Estimates, from a fitted model

For each compound: ML-estimated atomic volume Ω [Å³]; ML-estimated formation enthalpy [eV/atom]; ML-estimated Debye temperature Θ_D [K]; ML-estimated modulus of compression [GPa]; ML-estimated melting point [kelvin]
Pb0.4Sr0.6O = 17.6 -2.3 280 72 1557
SeNbTe₂ = 25 -0.56 190 49.4 1303
Ni0.98Ge0.02 = 10.9 -0.03 460 189 1672
Li2Cu(TeO4)2 = 11.0 -1.5 440 84 1183
orthorhombic Rb₂PbPd₃H₂O₁₀ (P2₁2₁2₁) = 14.7 -1.0 240 43.6 929
Rb₃V₄AgH₂O₁₃ = 15.3 -2.1 270 36.8 819
H₆Fe₂O₅ = 7.9 -1.2 480 48.9 715
barium iridium neodymium oxide Ba₂IrNdO₆ = 15.2 -2.6 350 142 2208
LiBa₄Sb₃O = 33 -1.5 190 35.6 1452
LaInCu₂S₂O₂ = 16.4 -1.6 310 83 1503
barium chromium nitride Ba₂Cr₇N₈ = 11.9 -0.76 510 140 1974
CeCdSbS = 27 -1.2 220 60 1543
ordered K₁.₅Li₀.₅S = 27 -1.4 290 24.7 1114
BaCrO₁₀Ti₄ = 11.8 -3.2 520 142 1886
intermetallic K₂InTa₂ = 31 0.11 160 29.1 1136
triclinic RbLi₄C₄N₂ClO₃ (P1̄) = 14.8 -1.2 300 20.0 797
orthorhombic Na₂MgIn₀.₈₅V₀.₁₅F₇ (Imma) = 13.1 -3.2 400 58 1119
praseodymium rhodium oxide Pr₃RhO₆ = 14.2 -3.0 380 145 2171
triclinic NaV₂SnH₂O₅F (P1̄) = 12.0 -2.0 370 62 1093
YbSi7Ni3 = 14.3 -0.47 470 143 1474
CdH₂C₂O₄ = 11.5 -1.1 280 26.0 628
LaFeSbO = 19.9 -1.8 280 75 1711
KNa₂Ti₅P₃O₁₉ = 12.4 -2.9 540 93 1315
VH₆C₂SOF₂ = 10.4 -0.9 300 16.2 475
praseodymium hafnium nitride Pr₅Hf₃N₉ = 15.4 -1.8 390 152 2257
potassium gallium telluride KGaTe₂ = 32 -0.8 160 19.9 1040
Ba(NH₃)₂Br₂ = 14.7 -0.9 230 21.0 674
Sr2Cl2O = 24 -3.0 260 45.5 1439
Ba3B6Rh8 (Fmmm) = 15.0 -0.55 360 146 1816
H₇C₃N₆Br = 10.7 0.03 270 12.9 375
Ca3Nd6Mg2Ge7 = 25 -0.8 300 62 1728
LiNbSi3SeO8 = 14.4 -2.7 440 60 1320